Machine-learning estimates, not calculations

When the interstitial Co atom carrying total charge 0 in ZrO2 (tetragonal) is calculated with ML-predicted r2SCAN, the long-range migration barrier is 1.46 eV.
We ran ML-HSE06 on Sc on Hf's site next to interstitial K in baddeleyite-type HfO2 and found that its Fermi-level-dependent binding energy at mid-gap is 0.55 eV.
We ran ML-estimated HSE06 on substitutional Ti on the Al sublattice beside a Nb_Al substitution in alpha-Al2O3 (remark: shallow levels aren't counted) and found that its -2/-3 ionization level above the VBM is 8 eV.
When a nearest-neighbor pair of interstitial N and a F_i interstitial in 4H-SiC (P63mc) is calculated with ML-HSE06, the binding energy associated with F_i(-1) + N_i(+1) → F_i–N_i(0) is 1.81 eV.